| Compound | Symmetry | Theory | Remark | Predicted VBM–CBM gap [eV] |
|---|---|---|---|---|
| triclinic Ba4Pb2Zn4Fe14O31 | #1 | ML-HSE06 | - | 3.49 |
| Zn4B6O13 | I-43m | ML-GW (G₀W₀@r²SCAN) | - | 6.60 |
| orthorhombic Fe2O(NO3)4 | #43 | ML-HSE06 | - | 3.86 |
| Tm2S3 | R-3c | ML-HSE06 | 4f levels left out | 3.59 |